Learned estimates of DFT results for possibly hypothetical materials (not simulated directly):

formula & symmetry & method & result \\
\hline
LiVCl3 & P63/mmc & ML-r2SCAN+U+rVV10 & B$_0$ 25.8 GPa \\
ZnVO$_3$F & C2/m & ML-r2SCAN+rVV10, averaged at 300 K & average hole effective mass 3.5 m_e \\